Estimates, from a fitted model

Columns: ML-estimated transverse sound velocity [km/s]; ML-estimated formation enthalpy [eV/atom]; ML-estimated Debye temperature [K]
InMo2 2.97 0.11 366
YbSbC 2.14 -0.41 224
Bi0.94Sb0.06AuCl6 1.19 -0.63 124
Na0.968Ca0.01Mg0.032Al0.99Si2O6 5.1 -3.2 770